Surrogate-model predictions

monoclinic HfO2 [P21/c], interstitial Be next to interstitial C by estimated HSE06 => association energy ((Be_i–C_i)²⁺ formed from Be_i²⁺ + C_i⁰, energy released on pairing) 0.81 eV
CaF2 [Fm-3m], Mg on Ca's site next to Y on Ca's site by ML-HSE06 => association energy ((Mg_Ca–Y_Ca)⁰ formed from Mg_Ca⁰ + Y_Ca⁰, energy released on pairing) 0.39 eV
4H-carborundum [P63mc, No. 186], complex formed by O at an interstitial site and Cu at an interstitial site by estimated HSE06 => association energy ((Cu_i–O_i)⁺ formed from Cu_i⁺ + O_i⁰, energy released on pairing) 0.85 eV
wurtzite gallium mononitride, complex formed by F at an interstitial site and Mo incorporated on the Ga sublattice by ML-predicted HSE06 => association energy ((Mo_Ga–F_i)²⁺ formed from Mo_Ga³⁺ + F_i⁻, energy released on pairing) 1.68 eV